Estimated by a model fitted to DFT

[ML-estimated HSE06] quartz-type GeO2, Ga occupying one O site and F occupying one O site side by side: energy gain upon F_O(+1) + Ga_O(-1) → F_O–Ga_O(0) = 1.77 eV
[ML-predicted HSE06] quartz (SiO2) (P3221), single Lu atom replacing Si adjacent to P on the O sublattice: binding energy (positive if they attract) (between neutral defects) = 3.28 eV
[estimated HSE06] wurtzite GaN (P63mc), Se occupying one N site with a single Re atom replacing Ga as its nearest neighbour: pair binding energy at total charge +4 = -1.71 eV
[ML-HSE06] zinc-blende CdTe (F-43m), F_Te substitution paired with an extra, interstitial Na atom: binding energy for E_F pinned at the valence band's top = -0.1 eV
[surrogate HSE06] polar orthorhombic HfO2, Zr on the Hf sublattice directly beside a single Fe interstitial: energy gain upon Zr_Hf(0) + Fe_i(+3) → Zr_Hf–Fe_i(+3) = 0.01 eV
[ML-HSE06] diamond cubic Si (Fd-3m), Se_Si-Fe_i complex: binding energy (positive if they attract) (Se_Si(+1) + Fe_i(+1) → Se_Si–Fe_i(+2)) = 0.16 eV
[ML-HSE06] rhombohedral LaAlO3, Br on O's site next to Ca on La's site: binding energy with pair and constituents neutral = 5.57 eV
[ML-HSE06] 4H-SiC, palladium atom occupying a silicon site beside a N_Si substitution: defect-pair binding energy for N_Si(0) + Pd_Si(-2) → N_Si–Pd_Si(-2) = 0.71 eV